| crystal | symmetry | method | double refraction for 589 nm light |
|---|---|---|---|
| PuLaRb3TeSe6 | C2/m | ML-r2SCAN+rVV10 shifted to the HSE06 gap | 0.62 |